Neither calculated nor measured, every value below is a machine-learned model's estimate of what the named method would find. Some random noise has been added.

Property: interface segregation energy (lowest-energy interface site minus semiconductor bulk site); system: Be substituting for Ge at an interface site in the W/Ge(100) stack (remark: an idealized interface); ML-r²SCAN value: -0.8 eV.
For the Cd_Al-Na_i associate in aluminium arsenide (AlAs), we find the ML-HSE binding energy E_b for neutral defects (isolated defects minus complex) to be 2.60 eV.
For the Ru_i defect at the interface that Si(110) forms with EuSi2 (ThSi2 type) (remark: an idealized interface), the bulk-to-interface segregation energy at the ML-r²SCAN level of theory is about -3.59 eV.
Evaluating the bulk-to-interface segregation energy for the Se-on-Si substitution located at the Si(100)/amorphous Ba0.8La0.2O1.1 boundary (remark: an idealized interface; a learned potential made the glass) with ML-r²SCAN gives -1.3 eV.
Density functional theory with ML-r2SCAN+rVV10 puts the relaxed work of separation for the Cu(111)/Cu2O(111) (cuprite type) junction incorporating a sheet density of 7.5e14 C atoms per cm² (remark: this method failed a lab check: a work of adhesion's change between two substrates) at 1.26 J m-2.
The value we adopt for the ML-r²SCAN separation energy per unit area (after relaxation, impurity kept on the side that minimizes the energy) of an interface holding F at a coverage of 0.17 ML between Cd(0001) and Mo-terminated SrMoO3(001) (cubic perovskite type) (remark: not checked against measurements) is 0.3 J m-2.
Question: For interstitial B next to interstitial H in 2H-WS2 (P63/mmc), what is the binding energy of the complex (> 0 is attractive) for neutral pair from neutral constituents in ML-HSE? Answer: 1.8 eV.
We report the ML-r2SCAN+rVV10 work of separation (relaxed separated slabs minus the joined interface, per unit area, with the impurity on its preferred side) for Sn(100) on Ta-terminated TaB2(0001) (aluminium diboride type) with a sheet density of 3.0e14 F atoms per cm² trapped beneath the film (remark: this method has passed no lab check, and failed one on pairs that react) as about 2.4 J m-2.
Next is the Zr interstitial held at a cluster of two In substituted next to a vacancy in diamond-cubic germanium (Fd3̄m), where ML-HSE puts the trapping energy (energy released when the neutral cluster binds one more neutral interstitial) at 1.59 eV.
Question: For the Sn-Ru pair (SnGe–RuGe) in diamond-cubic Ge, what is the binding energy for neutral pair from neutral constituents (> 0 is attractive) in ML-HSE? Answer: 0.2 eV.
Here the pairing energy (energy released on pairing) for neutral defects for a complex of P substituting for Zr and a Zr-site vacancy in ZrSiO₄ (I4₁/amd) is given by ML-HSE as 6.1 eV.
In this work, the association energy (energy cost of separating the pair) for neutral defects for the (Fe_i + S_N) complex in wurtzite GaN (P63mc) at the ML-HSE level is 0.81 eV.
In the ML-r²SCAN description of a single S interstitial at the YGe/Ge(100) interface (remark: an idealized interface), the interfacial dopant segregation energy is -2.88 eV.
Our ML-r2SCAN+rVV10 estimate of the interfacial work of separation for Cr(110) deposited over 1.2e15 atoms/cm² of P on TaN(10-10) (tungsten carbide structure) (remark: this method has passed no lab check, and failed one on pairs that react) is 0.8 J m-2.
The binding energy (neutral defects, > 0 is attractive) obtained with ML-HSE for the (Sb_As–Va_In) defect complex in CuAu-type InGaAs2 (ordered alloy) is 0.4 eV.
